Surrogate-model predictions

When an Ag(110)/CuGaS$_{2}$(101) stack is calculated with surrogate r2SCAN+rVV10 (remark: this method failed a lab check: work of separation), the work of separation W$_{sep}$ is 1.13 J/m2. When an InP(110)/Ba$_{2}$CaWO$_{6}$(112) stack is calculated with surrogate r2SCAN+rVV10, the work of separation W$_{sep}$ is 0.89 J/m2. When a NiSi(011)/Ag$_{2}$F(01-11) stack is calculated with surrogate r2SCAN+rVV10, the work of separation W$_{sep}$ is 2.22 J/m2. We ran surrogate r2SCAN+rVV10 on Ti(0001) on B-terminated MgB$_{2}$(10−14) (remark: this method has passed no lab check, and failed one on pairs that react) and found that its work of separation W$_{sep}$ is 3.57 J/m2. When a cubic GeTe(111)/RbSmSe$_{2}$(0001) stack is calculated with surrogate r2SCAN+rVV10, the work of separation W$_{sep}$ is 0.47 J/m2. We ran surrogate r2SCAN+rVV10 on a V$_{3}$B$_{2}$(110)/Ti$_{5}$Al$_{2}$C$_{3}$(0001) stack and found that its work of separation W$_{sep}$ is 5.37 J/m2. When a CuAl(001)/TbTe(100) stack is calculated with surrogate r2SCAN+rVV10, the work of separation W$_{sep}$ is 1.46 J/m2. When a ThTe(110)/BaH$_{2}$(100) stack is calculated with surrogate r2SCAN+rVV10 (remark: this method failed a lab check: work of separation), the work of separation W$_{sep}$ is 1.23 J/m2. We ran surrogate r2SCAN+rVV10 on a Pt(100)/PrOCl(001) stack (remark: this method failed a lab check: work of separation) and found that its work of separation W$_{sep}$ is 0.89 J/m2. When Hf(0001) on RhSi(001) is calculated with surrogate r2SCAN+rVV10 (remark: this method has passed no lab check, and failed one on pairs that react), the work of separation W$_{sep}$ is 4.03 J/m2. We ran surrogate r2SCAN+rVV10 on Fm-3m Cu(111) on I41/amd YSi2(101) and found that its work of separation W$_{sep}$ is 2.4 J/m2. We ran surrogate r2SCAN+rVV10 on Pa-3 MgTe2(100) on P4/nmm LiOH(001) and found that its work of separation W$_{sep}$ is 0.2 J/m2.